ML ZrNCl/Sn(101)
functional: ML-r2SCAN+rVV10
rigid work of separation: 0.26 J/m^2

ML BiOI/VN(100)
functional: ML-r2SCAN+rVV10
rigid work of separation: 0.39 J/m^2

ML MoSe2/Td-MoTe2
functional: ML-r2SCAN+rVV10
rigid work of separation: 0.27 J/m^2

ML PdSe2/Cu(111)
functional: ML-r2SCAN+rVV10
rigid work of separation: 1.87 J/m^2